Crystal, Symmetry, System, Method, Lattice thermal conductivity in 100 nm grains [W/(m K)]
tetragonal ordered AuIn0.5Ga0.5S2, "I-42m, No. 121", at a temperature of 300 K, ML-r2SCAN+rVV10, 0.85
tetragonal La2PdO5, "I4/m, No. 87", at a temperature of 300 K, ML-DFT (r2SCAN), 3.78
triclinic SrInBTe2Se2, "P1, No. 1", at a temperature of 300 K, ML-r2SCAN+rVV10, 0.67
monoclinic Y7TiNb8O32, "C2, No. 5", at a temperature of 300 K, ML-DFT (r2SCAN), 2.27
K6Hf2Te6Mo6Pt3Au4, Cm, at 300 K, ML-r2SCAN+rVV10, 1.05
PYS6, Pm, at 300 K, ML-r2SCAN+rVV10, 1.24
Ba3Mn2Pt4O14F2, C2/m, at 300 K, ML-r2SCAN+U, 4.5
monoclinic Rb8Cu2Sn3Bi4Sb4, "Cm, No. 8", at a temperature of 300 K, ML-r2SCAN+rVV10, 0.371
HgTi(BO3)2, R-3, at 300 K, ML-DFT (r2SCAN), 3.56
orthorhombic KCaMnO4, "Pnma, No. 62", at a temperature of 300 K, ML-r2SCAN+U, 1.20
monoclinic Ca2YSbO6, "P21/c, No. 14", at a temperature of 300 K, ML-DFT (r2SCAN), 2.79
monoclinic Mg4Cr2W3O15, "Cm, No. 8", at a temperature of 300 K, ML-r2SCAN+U, 4.4
orthorhombic Cs2TeSe2, "Cmc21, No. 36", at a temperature of 300 K, ML-r2SCAN+rVV10, 0.47
monoclinic SrMgSi2O6, "C2/c, No. 15", at a temperature of 300 K, ML-DFT (r2SCAN), 4.6
orthorhombic NaMnO4, "Cmcm, No. 63", at a temperature of 300 K, ML-DFT (r2SCAN), 1.16
trigonal LaY3MgGeO9, "P3m1, No. 156", at a temperature of 300 K, ML-DFT (r2SCAN), 2.48
monoclinic K3Rb3Tb2H9I3, "C2, No. 5", at a temperature of 300 K, ML-r2SCAN+rVV10, 0.68
tetragonal SrCa2SbP2N, "P42/mnm, No. 136", at a temperature of 300 K, ML-DFT (r2SCAN), 1.87
hexagonal SrZn6O11, "P63/mmc, No. 194", at a temperature of 300 K, ML-r2SCAN+U, 2.80
cubic Mn4P6ON12, "I-43m, No. 217", at a temperature of 300 K, ML-r2SCAN+U, 9.2
monoclinic Be3MoN4, "C2/m, No. 12", at a temperature of 300 K, ML-DFT (r2SCAN), 16.2
La3TbAs4O16, P63/mmc, at 300 K, ML-DFT (r2SCAN), 2.41
trigonal ordered W0.25Mo0.75SeS, "P3m1, No. 156", at a temperature of 300 K, ML-r2SCAN+rVV10, 20.3
rhombohedral KTlVBiO5, "R-3m, No. 166", at a temperature of 300 K, ML-DFT (r2SCAN), 0.82